Estimated by a model fitted to DFT

compound	symmetry	case	theory	remark	result
m-HfO2	-	nickel-vacancy pair (Ni_Hf–V_O)	ML-HSE06	shallow levels aren't counted	E(-/2-) - E_VBM 4.43 eV
cubic Y2O3	Ia-3	As on O's site next to Nb on Y's site	ML-predicted HSE06	-	binding energy Eb ((As_O-Nb_Y)^{+} formed from As_O^{-} + Nb_Y^{2+}, energy released on pairing) 1.74 eV
α-quartz SiO2	P3_221, trigonal	arsenic-nitrogen pair (As_O–N_O)	ML-HSE06	-	binding energy Eb (Fermi level at the conduction band minimum, energy released on pairing) -0.59 eV
tetragonal HfSiO4	I4_1/amd, tetragonal	beryllium-fluorine pair (Be_Hf–F_i)	ML-HSE06	-	binding energy Eb (neutral pair from neutral constituents, energy released on pairing) 2.2 eV
wurtzite GaN	-	niobium-silicon pair (Nb_Ga–Si_Ga)	ML-predicted HSE06	-	binding energy Eb ((Nb_Ga-Si_Ga)^{+} formed from Nb_Ga^{0} + Si_Ga^{+}, energy released on pairing) 0.13 eV
wurtzite ZnO	-	magnesium-antimony pair (Mg_Zn–Sb_Zn)	ML-estimated HSE06	shallow levels aren't counted	E(3+/2+) - E_VBM 1.49 eV
4H-SiC	P63mc	P on C's site next to Sb on C's site	estimated HSE06	-	binding energy Eb (Fermi level in the middle of the gap, energy released on pairing) -0.57 eV
zinc-blende SiGe	F-43m	N on Ge's site next to N on Ge's site, an ordered alloy	ML-HSE06	-	binding energy Eb (Fermi level at the conduction band minimum, energy released on pairing) 0.49 eV
monoclinic ordered Hf0.5Zr0.5O2	Pc, monoclinic	aluminum-tellurium pair (Al_Hf–Te_O), an ordered alloy	estimated HSE06	-	binding energy Eb ((Al_Hf-Te_O)^{5+} formed from Al_Hf^{-} + Te_O^{6+}, energy released on pairing) 3.57 eV
corundum Al2O3	-	palladium hopping between interstitial positions, +1 charge state	ML-estimated HSE06	-	migration barrier 1.94 eV
diamond cubic Si	-	complex of interstitial cobalt and interstitial vanadium	ML-HSE06	shallow levels aren't counted	E(+/0) - E_VBM 0.75 eV
zinc-blende AlAs	-	iodine hopping between interstitial positions, +3 charge state	ML-estimated r²SCAN	-	migration barrier 1.75 eV
β-Ga2O3	C2/m, monoclinic	carbon-nickel pair (C_O–Ni_i)	ML-HSE06	shallow levels aren't counted	E(-/2-) - E_VBM 4.15 eV
monoclinic ZrO2	P21/c	Ge on Zr's site next to interstitial Fe	ML-predicted HSE06	shallow levels aren't counted	E(-/2-) - E_VBM 4.35 eV
zinc-blende InP	F-43m	F on P's site next to Zn on In's site	estimated HSE06	-	binding energy Eb ((F_P-Zn_In)^{+} formed from F_P^{2+} + Zn_In^{-}, energy released on pairing) 1.06 eV
cubic GaAs	-	magnesium-magnesium pair (Mg_Ga–Mg_Ga)	surrogate HSE06	-	binding energy Eb (Fermi level in the middle of the gap, energy released on pairing) -0.32 eV